an ML model of a dielectric-dependent hybrid + spin-orbit coupling predicts that the β-In0.5Ga1.5O3/β-In0.25Ga1.75O3 heterojunction (substrate: β-Al1.25In0.5Ga0.25O3(−201)) (remark: this method failed a lab check) has an E_v(first layer) - E_v(second layer) of 0.18 eV.
ML-HSE06 + spin-orbit coupling predicts that In0.5Ga0.5As0.1875Sb0.8125/MgS0.5Se0.0625Te0.4375 on ZnSe0.125Te0.875(001) (remark: this method failed a lab check) has an E_v(first layer) - E_v(second layer) of 1.78 eV.
ML-r²SCAN+rVV10 gives GaSe2TeY4 (space group P2/m, no. 10) a plasma energy ħω_p of 3.37 eV.
ML-r²SCAN, quasi-harmonic to first order predicts that YFe4Al8 (space group I4/mmm) has a mean linear thermal expansion coefficient at 300 K from r2SCAN of 10.9 10⁻⁶/K.